{"formula": "YGdAs", "sg": "I4/mmm", "xc": "ML-LDA", "predicted band gap Eg [eV]": 0.00}
{"formula": "MgS1−xTex (x = 0.5)/InxAl1−xAs (x = 0.9375) heterojunction grown on In0.9375Al0.0625As(001)", "xc": "ML-HSE06 with spin–orbit coupling", "remark": "this method failed a lab check", "barrier height for holes going from MgS0.5Te0.5 to In0.9375Al0.0625As [eV]": -0.93}
{"formula": "K6Y2Bi4Te13As2S2", "sg": "P-1", "case": "(1-10) facet, from the bulk band edges", "xc": "ML-r2SCAN+rVV10", "valence band maximum below the vacuum level [eV]": 4.72}
{"formula": "F solute in Cu at 400 K", "xc": "ML-r2SCAN", "segregation free energy at grain boundaries (ΔF_seg) [eV]": -1.01}
{"formula": "RbPtPaSe3", "sg": "Cmcm", "xc": "ML-r2SCAN and r2SCAN+rVV10", "total (electronic + ionic) dielectric constant": 16.6}
{"formula": "amorphous Hf94Ge6 oxynitride with 50% N", "xc": "ML-r2SCAN+rVV10", "remark": "a learned potential made the glass", "formation energy [eV/atom]": -2.61}
{"formula": "Pb8Sn7RuTe16", "sg": "Cm", "case": "(100) facet, from the bulk band edges", "xc": "ML-HSE06", "valence band maximum below the vacuum level [eV]": 4.28}
{"formula": "amorphous TeSe (atomic ratio Te:Se = 26:74)", "xc": "ML-r2SCAN", "remark": "a learned potential made the glass", "zero-frequency dielectric constant": 15.9}
{"formula": "AgZnScSe3", "sg": "Cm", "case": "Br at an interstitial site", "xc": "an ML model of the study of a defect (r2SCAN+rVV10, against HSE06's band edges, with one trapped carrier's self-interaction removed)", "remark": "further charges may be stable", "defect formation energy at mid-gap under the most favorable growth conditions [eV]": 2.09}
{"formula": "Ba2Y2O5", "sg": "P21/c", "case": "Y vacancy", "xc": "ML-r2SCAN with HSE06 band edges", "remark": "further charges may be stable", "transition level ε(0/-) measured from the VBM [eV]": 1.11}
{"formula": "K2PbW3O12", "sg": "R-3m", "xc": "ML-r2SCAN", "mh* [m_e]": 2.75}
{"formula": "amorphous KTiNa (atomic ratio K:Ti:Na = 62:26:12)", "xc": "ML-r2SCAN", "remark": "a learned potential made the glass", "dens. [g cm⁻³]": 2.65}
{"formula": "Ir(001) on Ti5Si3(10−10) (Mn5Si3 structure)", "xc": "ML-r2SCAN+rVV10", "remark": "this method failed a lab check", "interfacial cleavage energy [J m-2]": 5.86}
{"formula": "Hf6NAu2", "sg": "P2_1/c", "case": "(10-3) facet", "xc": "ML-PBEsol", "WF [eV]": 4.01}
{"formula": "bilayer of NbRuSe4", "xc": "ML-r2SCAN+rVV10", "remark": "this method failed a lab check", "reversible work of separation per unit interface area [J m-2]": 0.371}
{"formula": "Ti2VMn5B2", "sg": "Cmc2_1", "xc": "ML-r2SCAN", "predicted band gap Eg [eV]": 0.00}
{"formula": "C13H10Ag3As2BO5", "sg": "P-1", "xc": "ML-HSE06", "predicted band gap Eg [eV]": 3.43}
{"formula": "YC6N9", "sg": "Cmcm", "case": "paired C-on-N and N-on-C antisites, charge: 0", "xc": "ML-r2SCAN", "energy required to interchange two atoms on nearby lattice sites [eV]": 2.01}
{"formula": "YMgIr2Ga2", "sg": "P-3m1", "case": "(10-10) facet", "xc": "ML-r2SCAN", "γ_surf [J m-2]": 1.60}
{"formula": "Sc7Zn2Ga2", "sg": "Imm2", "xc": "ML-r2SCAN", "predicted band gap Eg [eV]": 0.00}
{"formula": "LuPO4 (100) [I4_1/amd] with a GaSb (110) [F-43m] overlayer", "xc": "ML-r2SCAN+rVV10 with HSE06 band edges", "barrier height for holes going from GaSb to LuPO4 [eV]": 4.59}
{"formula": "1L-HfS2 in contact with Sn (100)", "xc": "ML-r2SCAN+rVV10 with HSE06 band edges", "remark": "this method failed a lab check", "n-SBH [eV]": 0.28}
{"formula": "LaMo2O7F", "sg": "P2/c", "xc": "ML-r2SCAN", "total (electronic + ionic) dielectric constant": 12.5}
{"formula": "InAs1−xPx (x = 0.4375)/InxAl1−xAs (x = 0.0625) heterojunction grown on InAs(001)", "xc": "ML-HSE06 with spin–orbit coupling", "remark": "this method failed a lab check", "barrier height for electrons going from InAs0.5625P0.4375 to In0.0625Al0.9375As [eV]": 0.65}